# Properties predicted by machine learning for possibly hypothetical materials (not simulated directly)

ML-r2SCAN gives Pd₁₆Cd₃ZnY₁₂(10-12) in P-6m2 a surface formation energy of 1.21 J/m^2.